Estimated by a model fitted to DFT

- polar orthorhombic HfO2, W_Hf-O_i complex: estimated HSE06 binding energy (positive if they attract) (W_Hf(0) + O_i(-2) → W_Hf–O_i(-2)) 0.17 eV